About these data: all values are estimated by a machine-learned model of the named method and are neither calculated nor measured. Some random noise has been added.

The trapping energy (energy released when the neutral cluster binds one more neutral interstitial) that surrogate HSE06 assigns to the complex formed when interstitial Na joins the vacancy-centred S3V cluster in Si (Fd-3m) is about 2.89 eV.
The surrogate HSE06 total binding energy (fully separated minus clustered, neutral charge states throughout) for a vacancy with two Zn and one Ga on neighbouring lattice sites in germanium is 2.8 eV.
Within the surrogate HSE06 approximation, the binding energy (cost of moving the two defects far apart, all species neutral) for the N interstitial and substitutional Ag on the Ge site in adjacent positions in the germanium lattice takes the value 0.69 eV.
According to surrogate HSE06, the pair binding energy (neutral charge states, negative if unbound) for a complex of the Zn_i defect and an extra Au atom between lattice sites at nearest-neighbour separation in Si (Fd-3m) equals 1.25 eV.
When a vacancy whose nearest neighbours include one Sb and three Ga in germanium is treated with surrogate HSE06, the total association energy (energy released when the vacancy and all dopants come together, all species neutral) is 3.04 eV.
Note on a monovacancy with one Sb and one Sn substituted in its first shell in germanium: total binding energy (energy released on assembling the neutral cluster from isolated neutral defects) with surrogate HSE06 is 2.3 eV.
The surrogate HSE06 number for the total complex binding energy (summed formation energies of the neutral constituents minus that of the neutral cluster) of the dopant-decorated vacancy BiCV in Si (Fd-3m) is 2.3 eV.
With the surrogate HSE06 functional, the pair stabilization energy (energy saved by combining two neutral defects into a neutral complex) for the first-neighbour pair formed by substitutional Ru and a substitutional B atom in silicon works out to about 0.6 eV.
For the pairwise binding energy of a single Zn atom replacing Si and the Pd-on-Ge substitution side by side in SiGe (remark: all defects neutral), surrogate HSE06 yields 0.5 eV.
The pairwise binding energy for a single vanadium interstitial and Na at a site normally held by Ge on neighbouring sites in SiGe (F-43m) (remark: all defects neutral), according to surrogate HSE06, is 2.41 eV.
Surrogate HSE06 | the 1NN complex of the Hf-on-Ge substitution with one W atom in place of a host Ge atom in SiGe, ordered as zinc blende (the real alloy is random) | neutral binding energy (referenced to the two isolated neutral defects, positive if pairing is favoured) | 0.9 eV
Note that the surrogate HSE06 interstitial detachment energy (cost of moving the added interstitial far from the cluster, all species neutral) for interstitial Al bound to the vacancy-dopant cluster ZnV in germanium is about 4.3 eV.
For a substitutional B atom as a nearest neighbour of a single Sc atom replacing Si in silicon, the defect-pair binding energy (all species neutral, positive for attraction) expected from surrogate HSE06 is about 0.9 eV.
Our surrogate HSE06 estimate of the pairwise binding energy for the Mn_Ge substitutional defect with an interstitial Fe atom as its nearest neighbour in Ge (remark: all defects neutral) is about 2.31 eV.
Within the surrogate HSE06 approximation, the pair stabilization energy (energy saved by combining two neutral defects into a neutral complex) for the nearest-neighbour pair of Bi on the Ge sublattice and a single Cd atom replacing Ge in SiGe takes the value about 1.3 eV.
With the surrogate HSE06 functional, the defect-pair binding energy (all species neutral, positive for attraction) for an interstitial Cu atom in the first coordination shell of vanadium substituting for Ge in SiGe (F-43m) works out to 2.1 eV.
Property: pair binding energy (neutral charge states, negative if unbound); system: a complex of Sn on a host lattice site and substitutional Pt at nearest-neighbour separation in germanium; surrogate HSE06 value: 0.20 eV.
